Surrogate-model predictions

When the chlorine–copper complex (Cl(O)–Cu(i)) in m-zirconium dioxide is calculated with estimated HSE (remark: shallow levels aren't counted), the transition level above valence band (0/-1) is 4.91 eV.
When the strontium–carbon complex (Sr(Ga)–C(i)) in monoclinic gallium(III) oxide is calculated with estimated HSE (remark: shallow levels aren't counted), the transition level above valence band (+2/+1) is 0.38 eV.
We ran ML-predicted HSE on the copper–platinum complex (Cu(Ge)–Pt(Ge)) in germanium (remark: shallow levels aren't counted) and found that its transition level above valence band (-1/-2) is 0.49 eV.
We ran ML-HSE on the selenium–vacancy complex (Se(N)–Vac(B)) in h-boron nitride (space group P6_3/mmc) (remark: shallow levels aren't counted) and found that its transition level above valence band (-1/-2) is 4.84 eV.